Machine-learning estimates, not calculations

## Fm-3m TaN(100) on I41/amd Mo2N(001)
ML-estimated r2SCAN+rVV10 results
interfacial work of separation: 3.61 J/m2

## HfMo$_{2}$(100) (Fd$\bar{3}$m) with a Nb(110) (Im$\bar{3}$m) overlayer
ML-estimated r2SCAN+rVV10 results
interfacial work of separation: 4.44 J/m2

## Si(110) (Fd$\bar{3}$m) with a SrSn(001) (Cmcm) overlayer
ML-estimated r2SCAN+rVV10 results
remark: this method failed a lab check: work of separation
interfacial work of separation: 1.53 J/m2

## Nd$_{2}$O$_{2}$Se(01$\bar{1}$1) (P$\bar{3}$m1) with a ScPt(110) (Pm$\bar{3}$m) overlayer
ML-estimated r2SCAN+rVV10 results
remark: this method failed a lab check: work of separation
interfacial work of separation: 1.23 J/m2

## ZnF$_{2}$(110) (P4$_{2}$/mnm) with a BiF$_{3}$(010) (Pnma) overlayer
ML-estimated r2SCAN+rVV10 results
interfacial work of separation: 0.71 J/m2

## ZnSe(110) (F$\bar{4}$3m) with a GaF$_{3}$(10$\bar{1}$4) (R$\bar{3}$c) overlayer
ML-estimated r2SCAN+rVV10 results
interfacial work of separation: 0.68 J/m2

## Cs$_{2}$SnCl$_{6}$(111) (Fm$\bar{3}$m) with a GeS(100) (Pnma) overlayer
ML-estimated r2SCAN+rVV10 results
interfacial work of separation: 0.27 J/m2

## Fd-3m LaPt2(110) on P-4m2 HgCdTe2(112) [zincblende (110)]
ML-estimated r2SCAN+rVV10 results
remark: this method failed a lab check: work of separation
interfacial work of separation: 1.65 J/m2

## PrMg$_{2}$(110) (Fd$\bar{3}$m) with a MoP(10$\bar{1}$1) (P$\bar{6}$m2) overlayer
ML-estimated r2SCAN+rVV10 results
interfacial work of separation: 3.01 J/m2

## Ba(110) bonded to Y$_{2}$Si$_{2}$O$_{7}$(111)
ML-estimated r2SCAN+rVV10 results
remark: this method failed a lab check: a work of adhesion's change between two substrates
interfacial work of separation: 0.94 J/m2

## WC(10$\bar{1}$1) (P$\bar{6}$m2) with a Ni$_{3}$Sn$_{4}$(20$\bar{1}$) (C2/m) overlayer
ML-estimated r2SCAN+rVV10 results
interfacial work of separation: 3.37 J/m2

## Fm-3m ScSb(100) on P6/mmm ThNi2(10-11)
ML-estimated r2SCAN+rVV10 results
interfacial work of separation: 1.8 J/m2

## Bi$_{2}$Te$_{3}$(0001) (R$\bar{3}$m) with a VIr$_{3}$(100) (Pm$\bar{3}$m) overlayer
ML-estimated r2SCAN+rVV10 results
remark: this method failed a lab check: work of separation
interfacial work of separation: 1.96 J/m2

## SrZrO$_{3}$(010) (Pnma) with a Ti$_{3}$AlN(100) (Pm$\bar{3}$m) overlayer
ML-estimated r2SCAN+rVV10 results
remark: this method failed a lab check: work of separation
interfacial work of separation: 2.86 J/m2

## R-3m HgIn(01-12) on R-3c InBO3(10-14)
ML-estimated r2SCAN+rVV10 results
remark: this method failed a lab check: work of separation
interfacial work of separation: 0.8 J/m2

## ThRh$_{3}$(100) (Pm$\bar{3}$m) with a NdSb(100) (Fm$\bar{3}$m) overlayer
ML-estimated r2SCAN+rVV10 results
interfacial work of separation: 2.99 J/m2

## Ga$_{2}$O$_{3}$(10$\bar{1}$1) (R$\bar{3}$c) with a HfRu(110) (Pm$\bar{3}$m) overlayer
ML-estimated r2SCAN+rVV10 results
remark: this method failed a lab check: work of separation
interfacial work of separation: 3.27 J/m2

## MgO(100) (Fm$\bar{3}$m) with a Ni$_{2}$Ge(100) (Pnma) overlayer
ML-estimated r2SCAN+rVV10 results
remark: this method failed a lab check: work of separation
interfacial work of separation: 0.87 J/m2

## I4/mmm TiH2(101) on Im-3m V(110)
ML-estimated r2SCAN+rVV10 results
interfacial work of separation: 3.76 J/m2

## PrN(100) (Fm$\bar{3}$m) with a Nd(0001) (P6$_{3}$/mmc) overlayer
ML-estimated r2SCAN+rVV10 results
remark: this method failed a lab check: work of separation
interfacial work of separation: 1.52 J/m2

## RbNdS$_{2}$(10$\bar{1}$4) (R$\bar{3}$m) with a NiSb$_{2}$(010) (Pnnm) overlayer
ML-estimated r2SCAN+rVV10 results
remark: this method failed a lab check: work of separation
interfacial work of separation: 0.41 J/m2

## Au(111) bonded to α-cristobalite-type SiO$_{2}$(001)
ML-estimated r2SCAN+rVV10 results
remark: this method failed a lab check: a work of adhesion's change between two substrates
interfacial work of separation: 0.98 J/m2

## Ti$_{2}$InN(10$\bar{1}$0) (P6$_{3}$/mmc) with a Tm(0001) (P6$_{3}$/mmc) overlayer
ML-estimated r2SCAN+rVV10 results
interfacial work of separation: 2.38 J/m2

## ZnPtF$_{6}$(01$\bar{1}$2) (R$\bar{3}$) with a NaCl(110) (Fm$\bar{3}$m) overlayer
ML-estimated r2SCAN+rVV10 results
interfacial work of separation: 0.59 J/m2

## Pb(001) bonded to Ru-terminated RuSi(111)
ML-estimated r2SCAN+rVV10 results
remark: this method has passed no lab check, and failed one on pairs that react
interfacial work of separation: 2.01 J/m2

## Cu$_{3}$PSe$_{4}$(010) (Pmn2$_{1}$) with a KPrO$_{2}$(0001) (R$\bar{3}$m) overlayer
ML-estimated r2SCAN+rVV10 results
interfacial work of separation: 0.46 J/m2

## BiGaO$_{3}$(001) (Pcca) with an YPt$_{2}$(100) (Fd$\bar{3}$m) overlayer
ML-estimated r2SCAN+rVV10 results
remark: this method failed a lab check: work of separation
interfacial work of separation: 2.01 J/m2

## Pm-3m MgAg(110) on P-3m1 MgCl2(0001)
ML-estimated r2SCAN+rVV10 results
remark: this method failed a lab check: work of separation
interfacial work of separation: 0.2 J/m2

## RbTbSe$_{2}$(10$\bar{1}$1) (R$\bar{3}$m) with a VN(100) (Fm$\bar{3}$m) overlayer
ML-estimated r2SCAN+rVV10 results
remark: this method failed a lab check: work of separation
interfacial work of separation: 0.43 J/m2

## Pm-3m LaPb3(110) on P-3m1 PdTe2(0001)
ML-estimated r2SCAN+rVV10 results
interfacial work of separation: 1.27 J/m2

## MgAl$_{2}$C$_{2}$(10$\bar{1}$1) (P$\bar{3}$m1) with an AgAuF$_{4}$(110) (I4/mcm) overlayer
ML-estimated r2SCAN+rVV10 results
interfacial work of separation: 1.9 J/m2

## NbAs(101) (I4$_{1}$md) with an Os(10$\bar{1}$0) (P6$_{3}$/mmc) overlayer
ML-estimated r2SCAN+rVV10 results
interfacial work of separation: 4.11 J/m2